Estimates, from a fitted model

compound | ML-estimated formation enthalpy [eV/atom]
SnNi2Ta: -0.30
LuNaRb2Cl6: -2.44
SrNa2: 0.00
Tl9GeSb3S14: -0.35
HfNa: 0.15
Nd2Zr3Ag6O12: -2.33
MnLaS3: -1.74
Os3Co2S8: -0.49
CrY3Cl12: -2.29
As8Br2O11: -1.24
IrS1.8816Pt0.0784: -0.47
Co6CeGe3C: -0.36
Sn2Zn: -0.03
AuGe: -0.01
WSe2Br12 (space group No. 43): -0.37
Fe5Ge0.6Si0.4B2: -0.26